ML-r²SCAN with HSE06 band edges gives a NbSi2/InAlP2(001) Schottky junction (remark: this method failed a lab check) an n-type SBH of 1.07 eV.
ML-r²SCAN with HSE06 band edges predicts that ScCu2Ga on SiGe(110) (remark: this method failed a lab check) has an n-type SBH of 0.50 eV.
ML-r²SCAN with HSE06 band edges predicts that YIn on ZnSe(001) (remark: this method failed a lab check) has an n-type SBH of 0.44 eV.
ML-r²SCAN with HSE06 band edges gives a PdSb/ZnO(000-1) Schottky junction (remark: this method failed a lab check) an n-type SBH of 0.67 eV.
ML-r²SCAN with HSE06 band edges predicts that an YNi/Ge(111) Schottky junction (remark: this method failed a lab check) has an n-type SBH of 0.43 eV.
ML-r²SCAN with HSE06 band edges predicts that a TiB2/AlSb(110) Schottky junction (remark: this method failed a lab check) has an n-type SBH of 0.83 eV.
ML-r²SCAN with HSE06 band edges gives a CoSi2/β-Ga2O3(100) Schottky junction (remark: this method failed a lab check) an n-type SBH of 0.45 eV.
ML-r²SCAN with HSE06 band edges predicts that a LaPd3/AlP(001) Schottky junction (remark: this method failed a lab check) has an n-type SBH of 0.65 eV.
ML-r²SCAN with HSE06 band edges predicts that a VP4/InP(110) Schottky junction (remark: this method failed a lab check) has an n-type SBH of 0.30 eV.
ML-r²SCAN with HSE06 band edges predicts that an Er/AlN(10-10) Schottky junction (remark: this method failed a lab check; 4f levels left out) has an n-type SBH of 2.29 eV.
ML-r²SCAN with HSE06 band edges predicts that a Cr3Ge/β-Ga2O3(100) Schottky junction (remark: this method failed a lab check) has an n-type SBH of 0.48 eV.
ML-r²SCAN with HSE06 band edges gives a CrPt3/SiGe(100) Schottky junction (remark: this method failed a lab check) an n-type SBH of 0.80 eV.
ML-r²SCAN with HSE06 band edges predicts that a Pd5B2/AlGaN2(10-10) Schottky junction (remark: this method failed a lab check) has an n-type SBH of 1.85 eV.
ML-r²SCAN with HSE06 band edges gives HfMo2 on InGaP2(001) (remark: this method failed a lab check) an n-type SBH of 0.71 eV.
ML-r²SCAN with HSE06 band edges gives AuAl2 on c-BN(001) (remark: this method failed a lab check) an n-type SBH of 2.73 eV.
ML-r²SCAN with HSE06 band edges gives a NbH2/BAs(001) Schottky junction (remark: this method failed a lab check) an n-type SBH of 1.19 eV.